Estimated by a model fitted to DFT

| Crystal | Theory | Work of interfacial separation [J/m²] |
|---|---|---|
| tetragonal NbBO4(110) grown on tetragonal GeO2(100) | ML-estimated r2SCAN+rVV10 | 2.23 |